Machine-learning estimates (not simulated directly):

an ML model of the study of adsorption in HSE06+D4 (starting from r2SCAN's structures) predicts that C₅H₃N₃O₂(101̄) surface (space group P2₁/c, #14) has a H₂O adsorption energy (HSE06+D4) of -0.6 eV.

ML-r²SCAN predicts that Cs₂Al₃Te₇S (space group Pbcn, #60) has a hole effective mass m_p* of 2.6 m₀.

ML-r2SCAN+rVV10 gives BiSbTe₃(001) surface (space group P2/m, #10) (from the bulk band edges) an E_vac − E_VBM of 4.9 eV.

ML-r²SCAN gives the interface between VPt and Ge (111) a γ_int of 0.6 J m-2.

ML-r2SCAN+rVV10 with HSE06 band edges gives a Ca dopant on a Hg site in HgGa₄As₄Se (space group R3m, #160) (at the defect's most favorable μ limit) (remark: further charges may be stable) a defect formation enthalpy with the Fermi energy at midgap of 1.4 eV.

ML-r2SCAN+rVV10 with HSE06 band edges gives ZnO (101̄0) [P6₃mc] with a Zr (101̄1) [P6₃/mmc] overlayer (remark: this method failed a lab check) a Schottky barrier height for electrons of -0.2 eV.

ML-r²SCAN gives Mn₂NiInN (space group P4/mmm, #123) a formation energy per atom of -0.3 eV atom⁻¹.

ML-r²SCAN predicts that GdFe₄P₈N₄ (space group R3m, #160) has a formation energy per atom of -0.5 eV atom⁻¹.

ML-HSE gives MnGaTeO₆ (space group C2/c, #15) a predicted band-gap energy of 2.2 eV.

ML-r2SCAN+rVV10 predicts that Li₂GeSbSe₂S₂ (space group Cmm2, #35) has a free-carrier plasma frequency of 3.0 eV.

ML-r2SCAN+rVV10 with HSE06 band edges predicts that C2/c BiO2(100) on C2/m MnAsS3(001) has a hole barrier from BiO₂ into MnAsS₃ of 0.3 eV.

ML-r2SCAN+U gives Mn₃H₂O₅ (space group Cm, #8) a hole effective mass m_p* of 5 m₀.

ML-r²SCAN predicts that a neutral O vacancy in Rb6Ge10O23 (space group Amm2) (O-rich) has a ΔE_f of 2.7 eV.

ML-r2SCAN+rVV10 predicts that MgTi₄Co₅ (space group R3̄m, #166) has a free-carrier plasma frequency of 3.1 eV.

ML-HSE predicts that a vacancy on the O sublattice in CaMnSi₂S₄O₂ (space group I4̄2d, #122) (remark: further charges may be stable) has a (0/-) acceptor level above the valence band of 3.6 eV.

ML-r²SCAN predicts that the (103) surface of Nb2RhPt (space group P4/mmm) has a surface formation energy of 2.5 J m-2.

ML-r²SCAN gives Sr₂Ca₇(O₂)(OH)₁₆(001) surface (space group C2/m, #12) a surface formation energy of 0.2 J m-2.

ML-HSE predicts that LiInO2 (space group R-3m) has an electronic dielectric constant of 3.6.

ML-r2SCAN+rVV10 gives La₄Nd₄TlSn₂BiO₂ (space group Cmcm, #63) a free-carrier plasma frequency of 1.7 eV.

ML-r²SCAN gives AlPoI(102̄) surface (space group P2₁/c, #14) a surface formation energy of 0.1 J m-2.

ML-r²SCAN gives Y2Pt3Cu (space group P63/mmc) a G-modulus of 60 GPa.

ML-PBE0 gives Sr₁₀(O₂)(PO₄)₆ (space group P6̄, #174) (remark: without LO-TO splitting) an ω_max(Γ) of 1156 cm^-1.

ML-r2SCAN+rVV10 with HSE06 band edges gives P on S's site in Ag3NbS4 (space group P-43m) (remark: further charges may be stable) a (0/-) acceptor level above the valence band of 1.0 eV.

ML-r²SCAN predicts that YMo₂Si (space group I4₁/acd, #142) has a free-carrier plasma frequency of 2.8 eV.

ML-r²SCAN predicts that the (01-18) surface of CsRhTh2Te4 (space group R-3m) has a surface formation energy of 0.3 J m-2.

ML-r²SCAN predicts that Sn₄S₃O (space group I4₁/a, #88) has an ion-clamped dielectric constant (r²SCAN) of 10.

ML-r2SCAN with HSE06's shift gives a-Ta₂O₅-Al₂O₃ (molar ratio 90:10) (remark: a learned potential made the glass; this method failed a lab check) a predicted Tauc optical gap of 4.7 eV.

ML-r2SCAN with HSE06 band edges gives S on P's site in CoP2 (space group P21/c) (remark: further charges may be stable) a (+/0) donor level above the valence band of 0.7 eV.

ML-r²SCAN predicts that the (11-20) surface of SrMg6Zn4 (space group P-6m2) has a surface formation energy of 0.8 J m-2.

ML-r²SCAN predicts that the interface between Gd₃Si₅ and ZnO (101̄0) has a γ_int of -2.3 J m-2.

ML-r2SCAN+rVV10 gives a-Te₄₉Sb₂₉Ga₂₂ (remark: a learned potential made the glass) a density (d) of 5.6 g/cc.

ML-r²SCAN predicts that MoAmOTe (space group P4/nmm, #129) has a formation energy per atom of -1.6 eV atom⁻¹.